Estimated by a model fitted to DFT

| formula | space group | system | functional | result |
|---|---|---|---|---|
| hexagonal La2O3 | - | Ge at a La site next to Ti replacing a La atom | estimated HSE06 | complex binding energy for total charge 0 0.47 eV |
| monoclinic HfO2 | P21/c | S in place of one O atom beside P in place of one Hf atom | ML-HSE06 | reaction energy gain for P_Hf(+1) + S_O(0) → P_Hf–S_O(+1) 1.78 eV |